Surrogate-model predictions

tetragonal Th<sub>2</sub>N<sub>2</sub>Te (101) deposited on trigonal La<sub>2</sub>O<sub>2</sub>Se (0001) by ML-r2SCAN+rVV10 -> W<sub>sep</sub> 0.92 J m-2
tetragonal ZrSiS (001) deposited on trigonal Pd<sub>3</sub>P<sub>2</sub>S<sub>8</sub> (0001) by ML-r2SCAN+rVV10 (remark: this method failed a lab check: work of separation) -> W<sub>sep</sub> 0.17 J m-2
body-centered tetragonal In (110) deposited on cubic CsH (100) by ML-r2SCAN+rVV10 (remark: this method failed a lab check: work of separation) -> W<sub>sep</sub> 0.5 J m-2
CrB-type TaB (010) deposited on body-centered tetragonal In (110) by ML-r2SCAN+rVV10 -> W<sub>sep</sub> 3.17 J m-2
Pm-3m TiRu(100) on I4/mmm Gd2BiO2(103) by ML-r2SCAN+rVV10 -> W<sub>sep</sub> 2.75 J m-2
interface between NiAl (110) and NaCl (110) (rock salt type) by ML-r2SCAN+rVV10 (remark: this method failed a lab check: a work of adhesion's change between two substrates) -> W<sub>sep</sub> 0.4 J m-2
Cmcm Zr3AlN(001) on Pm-3m LaB6(111) by ML-r2SCAN+rVV10 -> W<sub>sep</sub> 2.24 J m-2
cubic ZrIr<sub>3</sub> (111) deposited on cubic Fe<sub>4</sub>N (111) by ML-r2SCAN+rVV10 -> W<sub>sep</sub> 5.46 J m-2
hexagonal Zr<sub>5</sub>Si<sub>3</sub> (10-10) deposited on tetragonal Ga<sub>2</sub>AsP (100) [zincblende (110)] by ML-r2SCAN+rVV10 (remark: this method failed a lab check: work of separation) -> W<sub>sep</sub> 2.6 J m-2
Mo(110) on Mo2N(100) (anti-anatase structure) by ML-r2SCAN+rVV10 (remark: this method has passed no lab check, and failed one on pairs that react) -> W<sub>sep</sub> 4.44 J m-2
cubic ScF<sub>3</sub> (110) deposited on rock-salt TmN (100) by ML-r2SCAN+rVV10 -> W<sub>sep</sub> 0.72 J m-2
rhombohedral CdCN<sub>2</sub> (01-12) deposited on cubic AlP (110) by ML-r2SCAN+rVV10 -> W<sub>sep</sub> 0.66 J m-2
cubic GaAs (110) deposited on B1 NaI (110) by ML-r2SCAN+rVV10 -> W<sub>sep</sub> 0.25 J m-2
monoclinic TiO (201) deposited on orthorhombic AlInN<sub>2</sub> (110) [wurtzite (10-10)] by ML-r2SCAN+rVV10 (remark: this method failed a lab check: work of separation) -> W<sub>sep</sub> 2.41 J m-2
orthorhombic Hf<sub>3</sub>AlN (021) deposited on orthorhombic NiGe (011) by ML-r2SCAN+rVV10 -> W<sub>sep</sub> 3.65 J m-2
P-3m1 TiSe2(0001) on P213 PdGa(111) by ML-r2SCAN+rVV10 -> W<sub>sep</sub> 1.16 J m-2
cubic HfW<sub>2</sub> (100) deposited on bcc Mo (111) by ML-r2SCAN+rVV10 -> W<sub>sep</sub> 5.08 J m-2
hexagonal Pd<sub>2</sub>Ge (11-21) deposited on hexagonal NbAu<sub>2</sub> (10-10) by ML-r2SCAN+rVV10 -> W<sub>sep</sub> 3.76 J m-2
rhombohedral Ti<sub>8</sub>C<sub>5</sub> (01-12) deposited on orthorhombic FeAl<sub>3</sub>Si<sub>2</sub> (001) by ML-r2SCAN+rVV10 -> W<sub>sep</sub> 3.63 J m-2
interface between Zn (0001) and HfO<sub>2</sub> (001) (tetragonal zirconia structure) by ML-r2SCAN+rVV10 (remark: this method failed a lab check: a work of adhesion's change between two substrates) -> W<sub>sep</sub> 0.45 J m-2
tetragonal MnAl (001) deposited on tetragonal Mn<sub>2</sub>Au (001) by ML-r2SCAN+rVV10 -> W<sub>sep</sub> 3.77 J m-2
CsCl-type NdCd (100) deposited on cubic AgBr (100) by ML-r2SCAN+rVV10 (remark: this method failed a lab check: work of separation) -> W<sub>sep</sub> 2 J m-2
orthorhombic Ta<sub>5</sub>B<sub>6</sub> (010) deposited on cubic Ir (111) by ML-r2SCAN+rVV10 -> W<sub>sep</sub> 6.73 J m-2
orthorhombic ScGe<sub>2</sub> (010) deposited on cubic NbN (100) by ML-r2SCAN+rVV10 -> W<sub>sep</sub> 2.04 J m-2
cubic LaH<sub>2</sub> (111) deposited on orthorhombic Ag<sub>3</sub>PSe<sub>4</sub> (010) by ML-r2SCAN+rVV10 (remark: this method failed a lab check: work of separation) -> W<sub>sep</sub> 1.94 J m-2
tetragonal Hf<sub>2</sub>Ge (101) deposited on cubic Laves phase ScNi<sub>2</sub> (111) by ML-r2SCAN+rVV10 -> W<sub>sep</sub> 3.76 J m-2
Pm-3n Nb3Au(110) on P-4m2 AlInAs2(112) [zincblende (110)] by ML-r2SCAN+rVV10 (remark: this method failed a lab check: work of separation) -> W<sub>sep</sub> 2.87 J m-2
Sn(100) on CaTiO3(100) (orthorhombic perovskite structure) by ML-r2SCAN+rVV10 (remark: this method failed a lab check: a work of adhesion's change between two substrates) -> W<sub>sep</sub> 0.57 J m-2
tetragonal BaO<sub>2</sub> (001) deposited on orthorhombic InPO<sub>4</sub> (011) by ML-r2SCAN+rVV10 -> W<sub>sep</sub> 0.63 J m-2
cubic LuPd (110) deposited on orthorhombic ScAlN<sub>2</sub> (100) [wurtzite (11-20)] by ML-r2SCAN+rVV10 (remark: this method failed a lab check: work of separation) -> W<sub>sep</sub> 1.99 J m-2
hexagonal Sc<sub>2</sub>O<sub>2</sub>S (0001) deposited on ilmenite-type CaSnO<sub>3</sub> (01-12) by ML-r2SCAN+rVV10 -> W<sub>sep</sub> 1.32 J m-2
cubic ScF<sub>3</sub> (100) deposited on tetragonal LiOH (001) by ML-r2SCAN+rVV10 -> W<sub>sep</sub> 0.15 J m-2